Estimated by a model fitted to DFT

Formula, Functional, Remark, Result
AlB₂ (101̄1) [P6/mmm] on a ZnTe (110) [F4̄3m] substrate, ML-predicted r2SCAN+rVV10, this method failed a lab check: work of separation, separation work 0.5 J/m^2
Pmmn Cu3Ge(100) on P63/mmc MoTe2(0001), ML-predicted r2SCAN+rVV10, this method failed a lab check: work of separation, separation work 0.7 J/m^2
Pnma PdGe(011) on I4/mcm Ir3Si(001), ML-predicted r2SCAN+rVV10, -, separation work 3.3 J/m^2
I4/mmm Ca4P2O(001) on P42/mnm FeGa3(001), ML-predicted r2SCAN+rVV10, -, separation work 1.5 J/m^2
Mg₂V₂O₇ (001) [P1̄] on a Bi₄O₇ (010) [P1̄] substrate, ML-predicted r2SCAN+rVV10, -, separation work 0.9 J/m^2
Mo (100) [Im3̄m] on a MgWO₄ (010) [P2/c] substrate, ML-predicted r2SCAN+rVV10, this method failed a lab check: work of separation, separation work 1.4 J/m^2
K₂Te (110) [Fm3̄m] on an AlGaAs₂ (100) [P4̄m2] [zincblende (110)] substrate, ML-predicted r2SCAN+rVV10, -, separation work 0.6 J/m^2
Ti₃SiC₂ (0001) [P6₃/mmc] on a CaIn₂P₂ (0001) [P6₃/mmc] substrate, ML-predicted r2SCAN+rVV10, this method failed a lab check: work of separation, separation work 2.9 J/m^2
Pm-3m Ti3AlC(100) on I4/mmm SrGa4(112), ML-predicted r2SCAN+rVV10, -, separation work 2.2 J/m^2
CaAg (111) [Cmcm] on a Ti₅Si₃ (101̄0) [P6₃/mcm] substrate, ML-predicted r2SCAN+rVV10, -, separation work 2 J/m^2
BiNbO₄ (010) [Pnna] on a CaF₂ (111) [Fm3̄m] substrate, ML-predicted r2SCAN+rVV10, -, separation work 0.2 J/m^2
Im-3m Mo(100) on Pna21 BiInO3(110), ML-predicted r2SCAN+rVV10, this method failed a lab check: work of separation, separation work 2.3 J/m^2
LaCu₂ (0001) [P6/mmm] on an AlSb (111)A [F4̄3m] substrate, ML-predicted r2SCAN+rVV10, this method failed a lab check: work of separation, separation work 2 J/m^2
Nb (110) deposited on WO₂ (111), ML-predicted r2SCAN+rVV10, "this method has passed no lab check, and failed one on pairs that react", ideal work of separation (W_sep) 3.1 J/m^2
P63/mmc Mg(10-10) on Pm-3m LaMg(110), ML-predicted r2SCAN+rVV10, -, separation work 1.5 J/m^2
NdTe (100) [Fm3̄m] on a Cd (0001) [P6₃/mmc] substrate, ML-predicted r2SCAN+rVV10, -, separation work 0.9 J/m^2